Estimated by a model fitted to DFT

Q: What does ML-r2SCAN+rVV10 give for TiO₂(101) (P4₂/mnm) with a Na₃Sb(101̄0) (P6₃/mmc) overlayer?
A: The interface separation energy is 0.82 J m⁻².

Task: estimate the ML-r2SCAN+rVV10 result for BaTiO₃(110) (P4mm) with a CrN(100) (Fm3̄m) overlayer.
Answer: interface separation energy 1.34 J m⁻²